Output of a DFT surrogate

CaCu5-type YCo5(0001)/rhombohedral AlF3(11-20); ML-r2SCAN+rVV10 (remark: this method failed a lab check); W_sep: 0.96 J m⁻²
hexagonal MoTe2(0001)/orthorhombic FeP2(010); ML-r2SCAN+rVV10 (remark: this method failed a lab check); W_sep: 0.39 J m⁻²
tetragonal FePd(101)/hexagonal Cr2AlC(0001); ML-r2SCAN+rVV10 (remark: this method failed a lab check); W_sep: 4.79 J m⁻²
cubic NaBr(100)/orthorhombic AlGaN2(100) [wurtzite (11-20)]; ML-r2SCAN+rVV10 (remark: this method failed a lab check); W_sep: 0.72 J m⁻²
body-centered tetragonal In(110)/tetragonal CdZnTe2(100) [zincblende (110)], coincidence cell 2; ML-r2SCAN+rVV10 (remark: this method failed a lab check); W_sep: 0.49 J m⁻²
orthorhombic NbB(111)/orthorhombic LaYO3(001); ML-r2SCAN+rVV10 (remark: this method failed a lab check); W_sep: 2.18 J m⁻²
α-Al(100)/tetragonal BiOF(001); ML-r2SCAN+rVV10 (remark: this method failed a lab check); W_sep: 0.61 J m⁻²
cubic TaC(100)/cubic GeTe(100); ML-r2SCAN+rVV10 (remark: this method failed a lab check); W_sep: 0.96 J m⁻²
Pnma Co2Si(001) on R-3m RbYS2(10-14); ML-r2SCAN+rVV10 (remark: this method failed a lab check); W_sep: 1.14 J m⁻²
P42/mnm RuO2(101) on P63/mmc RhTe(10-10); ML-r2SCAN+rVV10 (remark: this method failed a lab check); W_sep: 0.73 J m⁻²
C2/m TaTe2(20-1) on Cmc21 Gd3GaO6(110); ML-r2SCAN+rVV10 (remark: this method failed a lab check); W_sep: 0.40 J m⁻²
cubic ZrIr3(100)/CsCl-type SmRh(100); ML-r2SCAN+rVV10 (remark: this method failed a lab check); W_sep: 4.97 J m⁻²
half-Heusler LiZnP(110)/perovskite YScO3(100), coincidence cell 2; ML-r2SCAN+rVV10 (remark: this method failed a lab check); W_sep: 1.32 J m⁻²
tetragonal WSi2(001)/orthorhombic Si2CN4(100); ML-r2SCAN+rVV10 (remark: this method failed a lab check); W_sep: 1.72 J m⁻²
cubic TiW(110) [bcc (110)]/tetragonal BaSrTi2O6(110) [perovskite (100)]; ML-r2SCAN+rVV10 (remark: this method failed a lab check); W_sep: 2.78 J m⁻²
cubic CdS(110)/cubic TaC(100); ML-r2SCAN+rVV10 (remark: this method failed a lab check); W_sep: 0.85 J m⁻²